Estimates only: a machine-learned model predicted what each named method would give, and no value below is a calculation or measurement. Some random noise has been added.

[estimated r²SCAN+rVV10] The relaxed work of adhesion for the Pt(001)/SrMoO₄(112) interface with O at 12.1 atoms per nm² (remark: this method failed a lab check: a work of adhesion's change between two substrates) is 0.47 J m⁻².
Using estimated r2SCAN meta-GGA, we find that the work of separation (relaxed separated slabs minus the joined interface, per unit area, with the impurity on its preferred side) for an overlayer of Pd(001) on MgO(110) with a sheet density of 1.0e15 N atoms per cm² at the buried interface (remark: not checked against measurements) is about 0.0 J m⁻².
Checked the estimated r2SCAN meta-GGA relaxed work of separation (cost per unit area of detaching the film, with the impurity on the more favourable face) for the In(101)/LiF(110) boundary decorated with 8.2e14 B atoms per square centimetre (remark: not checked against measurements) and got 0.49 J m⁻².
Method: estimated r2SCAN meta-GGA; property: relaxed separation energy per unit area; structure: Sc(0001) in contact with TaN-terminated Ta₂N(112̄1) across an interface containing 5.9 F atoms per square nanometre (remark: not checked against measurements); value: 2.51 J m⁻².
Our estimated r²SCAN+rVV10 estimate of the work of separation for Ta₂C(0001) covered first with F impurities at 1.2e15 cm⁻² and then with Cr(110) (remark: this method has passed no lab check, and failed one on pairs that react) is 1.23 J m⁻².
According to estimated r2SCAN meta-GGA, the impurity-modified work of separation for a layer of Au(111) on a substrate of TaSi₂(101̄1) with Mn at 9.0 atoms per nm² sandwiched between them (remark: not checked against measurements) equals 2.19 J m⁻².
Estimated r²SCAN+rVV10 | Zn(0001) on Al-terminated Ti₂AlC(0001) with C at a coverage of 0.89 ML between them (remark: this method has passed no lab check, and failed one on pairs that react) | relaxed adhesion energy (work per area to split the interface, minimized over which surface keeps the impurity) | 0.88 J m⁻²
The entry for Mg(0001) on V-terminated V₃Si(001) with 1.8e14 atoms/cm² of Mn between them (remark: not checked against measurements) records the estimated r2SCAN meta-GGA work of separation after relaxation as 2.2 J m⁻².
If estimated r²SCAN+rVV10 is used for an overlayer of Sb(0001) on B-terminated ScB₂(112̄1) with F at a dose of 1.1e15 cm^-2 at the buried interface (remark: this method has passed no lab check, and failed one on pairs that react), the resulting relaxed work of separation (impurity left on the energetically preferred surface) is 0.3 J m⁻².
Applied to the interface between Au(111) and NbSi₂(112̄1) containing 4.3 F atoms per square nanometre (remark: this method has passed no lab check, and failed one on pairs that react), estimated r²SCAN+rVV10 gives the interfacial work of separation (both surfaces relaxed, impurity retained by the one that binds it more strongly) as about 1.4 J m⁻².
Entry for the W(110)/CaZrO₃(001) interface with Si at an areal density of 7.6 nm^-2 (remark: not checked against measurements): estimated r2SCAN meta-GGA film-substrate work of separation (including relaxation, with the impurity remaining on the surface where it is more stable) = 1.0 J m⁻².
System: an interface holding 9.0 atoms of F per square nanometre between Pd(111) and TiN(001) (remark: not checked against measurements); functional: estimated r2SCAN meta-GGA; relaxed work of separation: 0.4 J m⁻².
Method: estimated r²SCAN+rVV10; property: relaxed work of separation (cost per unit area of detaching the film, with the impurity on the more favourable face); structure: an interface holding B at an areal density of 3.3 nm^-2 between Cu(111) and Zr-terminated ZrB₂(0001) (remark: this method has passed no lab check, and failed one on pairs that react); value: 4.4 J m⁻².
If you need the relaxed work of separation for In(101) on Mo₂C(111) with a sheet density of 4.1e14 N atoms per cm² trapped beneath the film (remark: not checked against measurements), estimated r2SCAN meta-GGA gives about 1.36 J m⁻².
